## Mg3Cu5 (space group #123), (101) face
ML-DFT-r2SCAN results
work function: 3.81 eV

## cobalt aluminide (110) on indium oxide (01−12) (corundum type)
ML-r²SCAN+rVV10 with HSE06 band edges results
electron barrier: -0.44 eV

## ScPd–SiGe(110) interface
ML-r²SCAN with HSE06 band edges results
remark: this method failed a lab check
electron barrier: 0.52 eV

## amorphous Ge15Se30Te55
ML-r²SCAN with HSE06's shift results
remark: a learned potential made the glass; this method failed a lab check
estimated Tauc gap: 0.82 eV